Machine-learning estimates, not calculations

4H-SiC, Ba_C-Ge_C pair; estimated HSE06 (remark: shallow levels aren't counted); transition level above valence band (0/-1) 2.2 eV